Zr2Hf3Ru (P63/mmc, #194), neutral zirconium vacancy, Zr-rich | ML-DFT-r2SCAN | ΔE_f: 2.84 eV
CaLa2Ni6 (P6/mmm, #191), neutral lanthanum vacancy, La-rich | ML-DFT-r2SCAN | ΔE_f: 3.90 eV
C14H16N6NiO4S2 (P-1, #2), neutral nickel vacancy, Ni-rich | ML-DFT-r2SCAN | ΔE_f: 3.09 eV
chalcopyrite LiGaSe2, neutral lithium vacancy, Li-rich | ML-r2SCAN+rVV10 | ΔE_f: 3.35 eV
Cs2CuVS4 (Fddd, #70), neutral cesium vacancy, Cs-rich | ML-r2SCAN+rVV10 | ΔE_f: 3.86 eV
SmInOSe2 (Aem2, #39), neutral selenium vacancy, Se-rich | ML-DFT-r2SCAN | ΔE_f: 1.87 eV
CuGa3 (Pm-3m), neutral Ga vacancy, Ga-rich | ML-DFT-r2SCAN | ΔE_f: -0.33 eV
LaCoRhGa2 (P4/nmm), neutral La vacancy, La-rich | ML-DFT-r2SCAN | ΔE_f: 4.26 eV
Pb2ZrTiO6 (P4mm, #99), neutral oxygen vacancy, O-rich | ML-r2SCAN+U | ΔE_f: 5.31 eV
Li2CePuSe4 (P2/m, #10), neutral selenium vacancy, Se-rich | ML-r2SCAN+rVV10 | ΔE_f: 4.31 eV
SnTeO4 (Cmmm, #65), neutral oxygen vacancy, O-rich | ML-DFT-r2SCAN | ΔE_f: 2.76 eV
MgZn3N2I2 (Pbca, #61), neutral nitrogen vacancy, N-rich | ML-DFT-r2SCAN | ΔE_f: 2.69 eV
RbLi15Nb3Te2O18 (Cm, #8), neutral oxygen vacancy, O-rich | ML-DFT-r2SCAN | ΔE_f: 3.03 eV
CsBiHgTe3 (Cmcm, #63), neutral tellurium vacancy, Te-rich | ML-r2SCAN+rVV10 | ΔE_f: 1.22 eV
Ta4CN3 (Fmm2, #42), neutral carbon vacancy, C-rich | ML-DFT-r2SCAN | ΔE_f: 2.06 eV
Ti2W2C3 (C2/m), neutral C vacancy, C-rich | ML-DFT-r2SCAN | ΔE_f: 1.19 eV
ZrGe (Cmcm, #63), neutral germanium vacancy, Ge-rich | ML-DFT-r2SCAN | ΔE_f: 2.23 eV
MgLa2Te4 (Pnma, #62), neutral lanthanum vacancy, La-rich | ML-r2SCAN+rVV10 | ΔE_f: 7.16 eV
AgF (Fm-3m, #225), neutral silver vacancy, Ag-rich | ML-r2SCAN+rVV10 | ΔE_f: 0.81 eV
Cu5Pt2Se4O6 (P-31c, #163), neutral copper vacancy, Cu-rich | ML-DFT-r2SCAN | ΔE_f: 1.11 eV
H9C10S3N4 (P21/c), neutral N vacancy, N-rich | ML-DFT-r2SCAN | ΔE_f: 0.94 eV
C11H12O5 (P1, #1), neutral oxygen vacancy, O-rich | ML-r2SCAN+rVV10 | ΔE_f: 2.29 eV
Ca2MgHf2 (Immm), neutral Ca vacancy, Ca-rich | ML-DFT-r2SCAN | ΔE_f: 1.65 eV
Ca2AlSi (Amm2, #38), neutral silicon vacancy, Si-rich | ML-DFT-r2SCAN | ΔE_f: 2.36 eV
Pb2SeS (P21/m, #11), neutral lead vacancy, Pb-rich | ML-r2SCAN+rVV10 | ΔE_f: 2.40 eV
Hf3Bi4Ga4 (Immm), neutral Hf vacancy, Hf-rich | ML-DFT-r2SCAN | ΔE_f: 1.22 eV
CsCe2Fe3O9 (P-1, #2), neutral cerium vacancy, Ce-rich | ML-r2SCAN+U | ΔE_f: 12.64 eV
AgIr (P4/mmm), neutral Ag vacancy, Ag-rich | ML-DFT-r2SCAN | ΔE_f: 0.64 eV
YSi12 (Fm-3m), neutral Si vacancy, Si-rich | ML-DFT-r2SCAN | ΔE_f: 2.02 eV
Hf2Zr3SiN3 (P63/mmc, #194), neutral nitrogen vacancy, N-rich | ML-DFT-r2SCAN | ΔE_f: 3.62 eV
Cs2ZnSnSe4 (I-4, #82), neutral cesium vacancy, Cs-rich | ML-DFT-r2SCAN | ΔE_f: 3.82 eV
Ca2PtN2 (I4/mmm, #139), neutral nitrogen vacancy, N-rich | ML-DFT-r2SCAN | ΔE_f: 1.46 eV